{"compound": "Cr₄Te₆RuRhW₃", "space_group": "Pmmm", "method": "ML-DFT (r2SCAN)", "ρ0λ product [×10⁻¹⁶ Ω m²]": 43}
{"compound": "Mg₃IrCo₂In₃", "space_group": "P6̄2m", "method": "ML-DFT (r2SCAN)", "ρ0λ product [×10⁻¹⁶ Ω m²]": 25}
{"compound": "La₅Yb₆Sb₄S₁₀", "space_group": "P4/mmm", "method": "ML-DFT (r2SCAN)", "ρ0λ product [×10⁻¹⁶ Ω m²]": 78}
{"compound": "SiGaAl6", "space_group": "P4/mmm", "method": "ML-DFT (r2SCAN)", "ρ0λ product [×10⁻¹⁶ Ω m²]": 6.5}
{"compound": "LiErGe", "space_group": "P6̄2m", "method": "ML-DFT (r2SCAN)", "ρ0λ product [×10⁻¹⁶ Ω m²]": 287}
{"compound": "Zr₄ZnSi", "space_group": "P4/mcc", "method": "ML-DFT (r2SCAN)", "ρ0λ product [×10⁻¹⁶ Ω m²]": 15}
{"compound": "Nb₃Co₈Pt", "space_group": "P3m1", "method": "ML-DFT (r2SCAN)", "ρ0λ product [×10⁻¹⁶ Ω m²]": 19}
{"compound": "Ba₄FeGe₃O₁₂", "space_group": "Im3̄m", "method": "ML-DFT (r2SCAN)", "ρ0λ product [×10⁻¹⁶ Ω m²]": 51}
{"compound": "Ta₃TcTe₄Pt₄", "space_group": "P6̄m2", "method": "ML-DFT (r2SCAN)", "ρ0λ product [×10⁻¹⁶ Ω m²]": 37}
{"compound": "Sr₂Mg₆In₃", "space_group": "P6̄2m", "method": "ML-DFT (r2SCAN)", "ρ0λ product [×10⁻¹⁶ Ω m²]": 21}
{"compound": "TmZr₃InGa₃Ag₅", "space_group": "P4/nmm", "method": "ML-DFT (r2SCAN)", "ρ0λ product [×10⁻¹⁶ Ω m²]": 21}
{"compound": "Ba₃RhCu", "space_group": "P2₁/m", "method": "ML-DFT (r2SCAN)", "ρ0λ product [×10⁻¹⁶ Ω m²]": 44}
{"compound": "Sr2Pd2GaSn3", "space_group": "Cm", "method": "ML-DFT (r2SCAN)", "ρ0λ product [×10⁻¹⁶ Ω m²]": 20}
{"compound": "pyrite-type PtO₂", "method": "ML-DFT (r2SCAN)", "ρ0λ product [×10⁻¹⁶ Ω m²]": 56}
{"compound": "Sr₂Pt₄GaAl₃", "space_group": "P4̄m2", "method": "ML-DFT (r2SCAN)", "ρ0λ product [×10⁻¹⁶ Ω m²]": 13}
{"compound": "Y₃GaSi", "space_group": "P2₁/m", "method": "ML-DFT (r2SCAN)", "ρ0λ product [×10⁻¹⁶ Ω m²]": 46}
{"compound": "ScRh2Mg", "space_group": "Cmcm", "method": "ML-DFT (r2SCAN)", "ρ0λ product [×10⁻¹⁶ Ω m²]": 14}
{"compound": "Sr₃Si₅", "space_group": "P6̄2c", "method": "ML-DFT (r2SCAN)", "ρ0λ product [×10⁻¹⁶ Ω m²]": 42}
{"compound": "Sr₂Os₇Fe", "space_group": "P4̄m2", "method": "ML-DFT (r2SCAN)", "ρ0λ product [×10⁻¹⁶ Ω m²]": 17}
{"compound": "SrMn₂Zn₆", "space_group": "Immm", "method": "ML-DFT (r2SCAN)", "ρ0λ product [×10⁻¹⁶ Ω m²]": 21}
{"compound": "PtAuZn", "space_group": "Amm2", "method": "ML-DFT (r2SCAN)", "ρ0λ product [×10⁻¹⁶ Ω m²]": 13}
{"compound": "Ta₄Be₄Al₆PdPt", "space_group": "P422", "method": "ML-DFT (r2SCAN)", "ρ0λ product [×10⁻¹⁶ Ω m²]": 30}
{"compound": "LaSSb", "space_group": "I4₁md", "method": "ML-r2SCAN+rVV10", "ρ0λ product [×10⁻¹⁶ Ω m²]": 82}
{"compound": "RhIn₂", "space_group": "I4₁/amd", "method": "ML-DFT (r2SCAN)", "ρ0λ product [×10⁻¹⁶ Ω m²]": 16}